Surrogate-model predictions

Task: estimate the estimated HSE06 result for the Hf_Si substitutional defect next to the B-on-Si substitution in alpha-quartz SiO2 [P3221].
Answer: reaction energy gain for B_Si(+1) + Hf_Si(0) → B_Si–Hf_Si(+1) 0.59 eV

Task: estimate the ML-HSE06 result for a nearest-neighbor pair of zirconium replacing an aluminum atom and substitutional sulfur on the oxygen sublattice in sapphire (Al2O3).
Answer: binding energy (positive if they attract) (between neutral defects) 0.31 eV

Q: What does ML-predicted HSE06 give for interstitial Na directly beside S at a site normally held by O in zircon, ZrSiO4?
A: The charge-conserving binding energy for S_O(+2) + Na_i(+1) → S_O–Na_i(+3) is -0.43 eV.

Task: estimate the estimated HSE06 result for the Ba_In-Cl_i complex in CuAu-I ordered InGaAs2 (an ordered alloy).
Answer: association energy for Ba_In(-1) + Cl_i(+1) → Ba_In–Cl_i(0) 0.74 eV

Q: What does surrogate HSE06 give for Ge on the Be site next to a W_Be substitution in wurtzite BeO [P63mc]?
A: The binding energy (attraction positive) for Ge_Be(-2) + W_Be(-1) → Ge_Be–W_Be(-3) is 1.06 eV.

Task: estimate the ML-predicted HSE06 result for the nearest-neighbour configuration of a single Cu interstitial and the Cu_i defect in h-BN [P63/mmc].
Answer: binding energy for Cu_i(+2) + Cu_i(+2) → Cu_i–Cu_i(+4) -2.11 eV

Q: What does estimated HSE06 give for zinc at a carbon site beside silicon in place of one carbon atom in diamond?
A: The complex binding energy, Si_C(0) + Zn_C(-1) → Si_C–Zn_C(-1) is -0.3 eV.

Q: What does estimated HSE06 give for As on C's site next to Be on Si's site in 3C-SiC?
A: The complex binding energy for total charge 0 is 1.54 eV.

Q: What does estimated HSE06 give for the C_Ga-Zr_Ga pair in zinc-blende GaP?
A: The complex binding energy with E_F at the conduction band's bottom is 0.79 eV.

Q: What does ML-HSE06 give for Bi on Ge's site next to Sn on Ge's site in zinc-blende SiGe [F-43m] (an ordered alloy)?
A: The complex binding energy, Bi_Ge(+1) + Sn_Ge(0) → Bi_Ge–Sn_Ge(+1) is -0.03 eV.

Q: What does surrogate HSE06 give for the K_Zr-Mg_Zr pair in monoclinic ZrO2?
A: The energy gain upon K_Zr(-3) + Mg_Zr(-2) → K_Zr–Mg_Zr(-5) is -0.64 eV.

Task: estimate the ML-predicted HSE06 result for a complex of a single Al atom replacing Zn and the Mg-on-Ga substitution at nearest-neighbour separation in crystalline InGaZnO4, with Ga and Zn ordered in rows.
Answer: association energy for Al_Zn(+1) + Mg_Ga(-1) → Al_Zn–Mg_Ga(0) 0.41 eV